# Values estimated by a neural network (not calculations)

compound & space group & case & functional & remark & result \\
\hline
amorphous Ba39Zr30Al31 oxynitride with 34% N & - & - & ML-r2SCAN+rVV10 & a learned potential made the glass & Young's modulus 74 GPa \\
SrMg2Ga2N4 & Cm & - & ML-DFT-r2SCAN & - & static dielectric constant 15.6 \\
amorphous Te$_{22.3}$Sn$_{11}$O$_{66.7}$ & - & - & ML-r2SCAN+rVV10 & a learned potential made the glass & formation energy -1.32 eV/atom \\
Na$_{3}$YBr$_{6}$ (sodium yttrium bromide) & P$\bar{3}$1c & - & ML-DFT-r2SCAN & - & mean lattice thermal conductivity with one isotope of each element at 300 K by the Boltzmann equation in r2SCAN 0.51 W/(m K) \\
S4 Te1 Zr1 & C2/m & - & ML-r2SCAN+rVV10 & - & hole mass 0.44 m_e \\
Zn4BeS5 & I-4 & S on Zn's site & ML-r2SCAN with HSE06 band edges & further charges may be stable & transition level above valence band (+1/0) 0.82 eV \\
ordered GeTe$_{0.2}$Se$_{0.8}$(11$\bar{2}$) & Pm & - & ML-DFT-r2SCAN & - & ionization potential 4.81 eV \\
amorphous GeSbSeS (atomic ratio Ge:Sb:Se:S = 13:7:48:32) & - & - & ML-r2SCAN+D3 & a learned potential made the glass & formation energy -0.07 eV/atom \\
As32 Mg15 Ni1 Si16 & P2 & - & ML-DFT-HSE06 & - & estimated band gap 1.03 eV \\
Ir(001) deposited on ZnTiO$_{3}$(10$\bar{1}$4) (ilmenite structure) & - & - & ML-r2SCAN+rVV10 & this method failed a lab check & work of separation 1.66 J/m² \\
F6 Ga1 Mn1 Sc1 & P312 & - & ML-DFT-HSE06 & - & electronic permittivity 2.39 \\
Ag3 Ba1 Mg2 & Cmcm & - & ML-DFT-r2SCAN & - & plasma frequency 3.71 eV \\